monoclinic Pr2GeO5 (Cc) was studied in ML-DFT (r2SCAN), where its modulus of elasticity in shear equals 48.2 GPa.
Within ML-DFT (r2SCAN), orthorhombic MoZrC2 (Pnma) is found to have a Drude plasma energy ħΩ_p of 2.87 eV.